Estimates for ideal, clean interfaces

Compound & Method & Remark & Work of separation [J/m²] \\
\hline
TaIr3 (111) on top of SrCu2O2 (100) & estimated r2SCAN+rVV10 & this method failed a lab check: work of separation & 2.23 \\
P-31c Ti3O(0001) on Fm-3m BaF2(111) & estimated r2SCAN+rVV10 & this method failed a lab check: work of separation & 1.12 \\
YGa2 (10-11) on top of AgInS2 (110) & estimated r2SCAN+rVV10 & this method failed a lab check: work of separation & 1.48 \\
Bi (0001) on lithium niobate-structured LiNbO3 (11−20) & estimated r2SCAN+rVV10 & this method failed a lab check: a work of adhesion's change between two substrates & 0.29 \\
Li2Se (111) on top of Ba4As2O (110) & estimated r2SCAN+rVV10 & - & 0.5 \\
Sr2NI (11-20) on top of BiOBr (001) & estimated r2SCAN+rVV10 & - & 0.4 \\
PrCd (100) on top of LaRu2 (111) & estimated r2SCAN+rVV10 & - & 2.79 \\
P63/m Nb3S4(11-20) on Fm-3m Co2FeSi(111) & estimated r2SCAN+rVV10 & - & 2.2 \\
CaO2 (001) on top of rhombohedral LaAlO3 (01-12) & estimated r2SCAN+rVV10 & - & 0.94 \\
Fm-3m PrH2(111) on Pnma BaCl2(001) & estimated r2SCAN+rVV10 & this method failed a lab check: work of separation & 0.41 \\
I4/mmm TiAl3(112) on P42/mnm MoO2(100) & estimated r2SCAN+rVV10 & - & 2.68 \\
MgB2 (10-11) on top of Mg2Si (111) & estimated r2SCAN+rVV10 & this method failed a lab check: work of separation & 1.07 \\
Pnma ZrPtGe(001) on Immm K2PtS2(011) & estimated r2SCAN+rVV10 & this method failed a lab check: work of separation & 0.83 \\
PrCd (100) on top of Ni3C (11-23) & estimated r2SCAN+rVV10 & - & 3.64 \\
AlB2-type YSi2 (11-20) on top of MgB2 (10-10) & estimated r2SCAN+rVV10 & - & 2.74 \\
β-W (111) on top of GaS (0001) & estimated r2SCAN+rVV10 & this method failed a lab check: work of separation & 1.82 \\
Ag3PO4 (110) on top of rhombohedral GeTe (11-20) & estimated r2SCAN+rVV10 & - & 1.02 \\
LaSe (100) on top of NbAu2 (10-11) & estimated r2SCAN+rVV10 & - & 2 \\
TiC (100) on top of CaSe (100) & estimated r2SCAN+rVV10 & this method failed a lab check: work of separation & 0.57 \\
CaZnF4 (112) on top of RbLaO2 (0001) & estimated r2SCAN+rVV10 & - & 0.45 \\
BaCl2 (100) on top of CdTe (110) & estimated r2SCAN+rVV10 & - & 0.35 \\
CaWO4 (001) on top of TlCl (110) & estimated r2SCAN+rVV10 & - & 0.34 \\
Fm-3m Pt(110) on P21/m TaSe3(001) & estimated r2SCAN+rVV10 & - & 2.05 \\
La2SiO5 (10-1) on top of BaGeF6 (01-12) & estimated r2SCAN+rVV10 & - & 0.68 \\